Estimated by a model fitted to DFT

* beta-silicon nitride, Zr-for-Si substitution adjacent to a Hf-for-Si substitution (Zr_{Si}–Hf_{Si}): estimated HSE06 pairing energy ((Hf_{Si}-Zr_{Si})× formed from Hf_{Si}× + Zr_{Si}×, positive means attraction) 0.03 eV
* gallium nitride, Ta-for-Ga substitution adjacent to a B-for-Ga substitution (Ta_{Ga}–B_{Ga}): ML-predicted HSE06 pairing energy ((B_{Ga}-Ta_{Ga})× formed from B_{Ga}× + Ta_{Ga}×, positive means attraction) 0.34 eV
* baddeleyite-type hafnium oxide, interstitial Li atom adjacent to an Ag-for-Hf substitution (Liᵢ–Ag_{Hf}): ML-estimated HSE06 pairing energy ((Ag_{Hf}-Liᵢ)•• formed from Ag_{Hf}• + Liᵢ•, positive means attraction) 0.2 eV
* sinoite (disilicon dinitride oxide), P-for-Si substitution adjacent to a Na-for-Si substitution (P_{Si}–Na_{Si}): ML-predicted HSE06 pairing energy ((Na_{Si}-P_{Si})′′′′ formed from Na_{Si}′′′ + P_{Si}′, positive means attraction) -0.54 eV